formula & space group & functional & result \\
\hline
La6Ce5Si4Ge5Au2 & P1 & ML-r2SCAN meta-GGA & energy gain of the FM state over the most stable alternative spin configuration 2 meV per magnetic atom \\
Mg4RhFe & P6222 & ML-r2SCAN meta-GGA & elastic stiffness constant C44 36 GPa \\